ordered Mg0.5Cd0.5Se in R-3m, no. 166 by ML-r2SCAN+rVV10 → atomization energy per atom 3.18 eV atom⁻¹
samarium manganese telluride (Sm5Mn2Te) in I4/mcm, no. 140 by ML-r²SCAN → atomization energy per atom 4.01 eV atom⁻¹
silver indium tantalum selenide (Ag2InTaSe5) in I4/mmm, no. 139 by ML-r²SCAN → atomization energy per atom 3.61 eV atom⁻¹
V2ON3 in P-6m2, no. 187 by ML-r2SCAN+rVV10 → atomization energy per atom 5.76 eV atom⁻¹
Ba24Sb15O60(PO4) in R3m, no. 160 by ML-r²SCAN → atomization energy per atom 5.04 eV atom⁻¹
Ca3Ir7C7O3 in P4/mmm, no. 123 by ML-r²SCAN → atomization energy per atom 6.55 eV atom⁻¹
yttrium neptunium beryllium silicide (Y2NpBe30Si4) in P-6, no. 174 by ML-r²SCAN → atomization energy per atom 3.99 eV atom⁻¹
RaTiSe3Cl4O3 in P4/m, no. 83 by ML-r2SCAN+rVV10 → atomization energy per atom 4.11 eV atom⁻¹
Al12PtAu3 intermetallic in Pmma, no. 51 by ML-r²SCAN → atomization energy per atom 4.04 eV atom⁻¹
Mg5Pd4Al in P4/mmm by ML-r²SCAN → atomization energy per atom 3.44 eV atom⁻¹
Ca2Sn2Bi4S5O5 in P4/mmm by ML-r2SCAN+rVV10 → atomization energy per atom 4.25 eV atom⁻¹
terbium gallium telluride (TbGaTe3) in Cmc21, no. 36 by ML-r2SCAN+rVV10 → atomization energy per atom 3.98 eV atom⁻¹
La4AuIr2 intermetallic in C2/m, no. 12 by ML-r²SCAN → atomization energy per atom 5.54 eV atom⁻¹
TaIn5Ag3Mo14 intermetallic in P63/mmc, no. 194 by ML-r²SCAN → atomization energy per atom 4.55 eV atom⁻¹
MgBeGeHfN4 in Pc by ML-r²SCAN → atomization energy per atom 5.43 eV atom⁻¹
Cu6GeMoS8 in P63mc by ML-r²SCAN → atomization energy per atom 4.00 eV atom⁻¹
Ba4Ga5Fe2Pt intermetallic in Cmc21, no. 36 by ML-r²SCAN → atomization energy per atom 3.48 eV atom⁻¹
Sn4Pt9Pb8Au3 intermetallic in I-4m2, no. 119 by ML-r²SCAN → atomization energy per atom 4.35 eV atom⁻¹
NiInSiS4 in I-4, no. 82 by ML-r²SCAN → atomization energy per atom 3.98 eV atom⁻¹
LiYBe6Ga8Al8O32 in P1 by ML-r²SCAN → atomization energy per atom 5.83 eV atom⁻¹
Sc2Mn4SnTe in P4/mmm by ML-r²SCAN → atomization energy per atom 3.66 eV atom⁻¹
ordered Mg0.5Zn2.5As2 in I41cd, no. 110 by ML-r2SCAN+rVV10 → atomization energy per atom 2.49 eV atom⁻¹
Zr2S in C2/m by ML-r²SCAN → atomization energy per atom 5.96 eV atom⁻¹
Ta3Co3SbSiAs in C222 by ML-r²SCAN → atomization energy per atom 5.84 eV atom⁻¹
BaNiCrRuO6 in P3m1 by ML-r²SCAN → atomization energy per atom 5.26 eV atom⁻¹
TaNbScMn intermetallic in Imm2, no. 44 by ML-r²SCAN → atomization energy per atom 5.32 eV atom⁻¹
magnesium cobalt silver telluride (MgCo12Ag3Te24) in P3m1, no. 156 by ML-r2SCAN+rVV10 → atomization energy per atom 3.43 eV atom⁻¹
Ba2Y2O4(CO3) in P-3m1, no. 164 by ML-r²SCAN → atomization energy per atom 6.37 eV atom⁻¹
Ta9In2CoRu7 intermetallic in P-6m2, no. 187 by ML-r²SCAN → atomization energy per atom 6.91 eV atom⁻¹
Na6Ga2Si3Sn2O16 in Aea2 by ML-r²SCAN → atomization energy per atom 5.00 eV atom⁻¹
V4IrPN2 in P-6m2, no. 187 by ML-r²SCAN → atomization energy per atom 5.85 eV atom⁻¹
HfGeO4 in C2, no. 5 by ML-r²SCAN → atomization energy per atom 6.37 eV atom⁻¹